{"compound": "K₂CsZn₂H₅C₄O₁₄", "space_group": "No. 14", "method": "ML-r2SCAN+rVV10 shifted to the HSE06 gap", "direct absorption coefficient at 589 nm [per μm]": 0.0}
{"compound": "Mg3Sr7In2", "space_group": "I4/mmm", "method": "ML-DFT-r2SCAN", "E_coh per atom [eV/atom]": 2.03}
{"compound": "MgAg₂GeSe₄", "space_group": "No. 12", "method": "ML-DFT-r2SCAN", "polaronic electron mass [mₑ]": 0.147}
{"compound": "AlMgY₃Se₇", "space_group": "No. 173", "method": "ML-DFT-r2SCAN", "electron effective mass in the ab plane [mₑ]": 2.01}
{"compound": "Ti₂ZnTe₄", "space_group": "No. 164", "method": "ML-r2SCAN+rVV10", "E-modulus [GPa]": 60}
{"compound": "SnAl₃Au₄Ca₂", "space_group": "No. 115", "method": "ML-DFT-r2SCAN", "C44 [GPa]": 26.4}
{"compound": "SnAu₂Y", "space_group": "No. 194", "method": "ML-DFT-r2SCAN", "universal anisotropy": 0.162}
{"compound": "dicesium selenide (Cs₂Se)", "space_group": "No. 61", "method": "ML-HSEsol, of the electrons alone, at long wavelengths", "birefringence Δn": 0.026}
{"compound": "Pd₇Ni₂Ta₂Sc₄", "space_group": "No. 156", "method": "ML-DFT-r2SCAN", "volume-normalised absorption cross-section of a small spherical particle in water over 700–1350 nm [μm²/μm³]": 5.65}
{"compound": "Ir₂Ni₂Ge", "space_group": "No. 127", "method": "ML-DFT-r2SCAN", "electronic density of states N(E_F) with SO coupling [per eV per atom]": 0.78}
{"compound": "CuCaAs", "space_group": "No. 129", "system": "V_Cu", "method": "ML-DFT-HSE06", "remark": "further charges may be stable", "trap depth E_c − E_t (-/0) [eV]": 0.48}
{"compound": "UPrN₃", "space_group": "No. 221", "method": "ML-r2SCAN shifted to the HSE06 gap", "direct absorption coefficient at 589 nm [per μm]": 1.5}